crystal & symmetry & system & theory & remark & result \\
\hline
InSe monolayer in contact with Ni(100) & - & - & ML-r2SCAN+rVV10 & - & unrelaxed separation energy per unit area 1.88 J/m2 \\
a-C$_{31}$Zr$_{32}$N$_{37}$ (mass density 2.818 g cm⁻³) & - & - & ML-r2SCAN+rVV10 & a learned potential made the glass & E$_{form}$ -0.87 eV per atom \\
orthorhombic CaZr$_6$Nb$_2$O$_{11}$ & Pbcn & - & ML-DFT-HSE06 & without LO-TO splitting & ω$_{max}$(Γ) 690 cm⁻¹ \\
monoclinic Sr$_2$Sc$_2$O$_5$ & C2/m & $\mathrm{Co_{Sc}}$ center & an ML model of the study of a defect (r2SCAN, against HSE06's band edges) & further charges may be stable & ΔH$_f$ of the defect at E$_F$ = E$_{VBM}$ + E$_g$/2 in its most favorable growth limit 0.46 eV \\